Estimated by a model fitted to DFT

Fm-3m Rh(100) on R-3m RbErO2(0001); estimated r²SCAN+rVV10 (remark: this method failed a lab check: work of separation); work of separation: 0.5 J/m^2
TaRu(101)/SrNbO3(010) junction; estimated r²SCAN+rVV10; work of separation: 2.8 J/m^2
TaC(100)/rhombohedral Al2O3(01-12) junction; estimated r²SCAN+rVV10 (remark: this method failed a lab check: work of separation); work of separation: 1.02 J/m^2
Ir(100)/NbFeSb(100) junction; estimated r²SCAN+rVV10 (remark: this method failed a lab check: work of separation); work of separation: 4.85 J/m^2
B2O3(01-11)/cubic SrZrO3(110) junction; estimated r²SCAN+rVV10; work of separation: 1.19 J/m^2
CuSe2(010)/SnSb2Te4(0001) junction; estimated r²SCAN+rVV10 (remark: this method failed a lab check: work of separation); work of separation: 0.31 J/m^2
CuAl2(110)/NbIr(101) junction; estimated r²SCAN+rVV10; work of separation: 3.97 J/m^2
Tl(10-10)/Ti2AlC(0001) junction; estimated r²SCAN+rVV10; work of separation: 2.43 J/m^2
V3Sn(111)/Ge2As2Te5(0001) junction; estimated r²SCAN+rVV10 (remark: this method failed a lab check: work of separation); work of separation: 2.55 J/m^2
Fe3Si(111)/RbSmS2(0001) junction; estimated r²SCAN+rVV10 (remark: this method failed a lab check: work of separation); work of separation: 0.34 J/m^2
Pd(001)/molybdenum disilicide-structured MoSi2(110) interface; estimated r²SCAN+rVV10 (remark: this method has passed no lab check, and failed one on pairs that react); work of separation: 4.25 J/m^2
SiO2(110) (I-42d)/K2PdCl4(001) junction; estimated r²SCAN+rVV10; work of separation: 0.51 J/m^2
Pnnm CuSe2(010) on P4/mbm YB4(001); estimated r²SCAN+rVV10; work of separation: 2.56 J/m^2
Ir(001)/Ti-terminated 312 MAX-structured Ti3AlC2(0001) interface; estimated r²SCAN+rVV10 (remark: this method has passed no lab check, and failed one on pairs that react); work of separation: 6.77 J/m^2
I4/mmm ZrAl3(001) on Fm-3m Ac(100); estimated r²SCAN+rVV10; work of separation: 2.33 J/m^2
VTc(111)/tetragonal MoO2(100) junction; estimated r²SCAN+rVV10; work of separation: 2.93 J/m^2
Pa-3 ZnSe2(100) on Fm-3m BaF2(110); estimated r²SCAN+rVV10; work of separation: 0.29 J/m^2
Fm-3m DyH2(111) on Fddd TiSi2(010); estimated r²SCAN+rVV10; work of separation: 1.89 J/m^2
Fe4N(100)/MgPdF6(11-20) junction; estimated r²SCAN+rVV10 (remark: this method failed a lab check: work of separation); work of separation: 4.02 J/m^2
TiB(101)/tetragonal PbTiO3(100) junction; estimated r²SCAN+rVV10 (remark: this method failed a lab check: work of separation); work of separation: 3.3 J/m^2
P-43m Cu3VS4(110) on Pnma NaMgF3(001); estimated r²SCAN+rVV10; work of separation: 0.63 J/m^2
Pm-3m FeNi3(100) on Fm-3m Cs2PbCl6(100); estimated r²SCAN+rVV10 (remark: this method failed a lab check: work of separation); work of separation: 0.56 J/m^2
Pa-3 RuS2(100) on Cmc21 K2Se3(010); estimated r²SCAN+rVV10; work of separation: 0.87 J/m^2
TaAs(103)/CrN(100) junction; estimated r²SCAN+rVV10 (remark: this method failed a lab check: work of separation); work of separation: 1.22 J/m^2